Surrogate-model predictions

formula & case & functional & binding energy (positive if they attract) (H_i(+1) + Hf_i(+2) → H_i–Hf_i(+3)) [eV] \\
\hline
baddeleyite-type HfO$_2$ & Hf–H defect pair (Hf$_{i}$–H$_{i}$) & estimated HSE06 & 0.97 \\